Compound & Functional & Remark & E-modulus [GPa] \\
\hline
amorphous Hf73N27 oxide & ML-r2SCAN+rVV10 & a learned potential made the glass & 130 \\
glassy In28As35Te23S14 & ML-r2SCAN+rVV10 & a learned potential made the glass & 32.0 \\
glassy 92.3Nb2O5–7.7ZrO2 (mol%) & ML-r2SCAN+rVV10 & a learned potential made the glass & 66 \\
amorphous As40Zr18S42 & ML-r2SCAN+rVV10 & a learned potential made the glass & 33.2 \\
glassy 49.3Lu2O3–50.7SiO2 (mol%) & ML-r2SCAN+rVV10 & a learned potential made the glass & 104 \\
glassy As6Nb81Se13 & ML-r2SCAN+rVV10 & a learned potential made the glass & 120 \\
amorphous Ge26Ga10Se49Te15 & ML-r2SCAN+rVV10 & a learned potential made the glass & 22.6 \\
glassy Co43B43Fe14 & ML-r²SCAN & a learned potential made the glass; the modulus is about 15% above a fully relaxed glass's & 227 \\
glassy 73.4GeO2–26.6Ga2O3 (mol%) & ML-r2SCAN+rVV10 & a learned potential made the glass & 69 \\
amorphous Sb31Si29Te14As26 & ML-r2SCAN+rVV10 & a learned potential made the glass & 37.6 \\
amorphous B44Sn56 & ML-r²SCAN & a learned potential made the glass; the modulus is about 15% above a fully relaxed glass's & 64 \\
amorphous Al73Nb19La8 oxide & ML-r2SCAN+rVV10 & a learned potential made the glass & 131 \\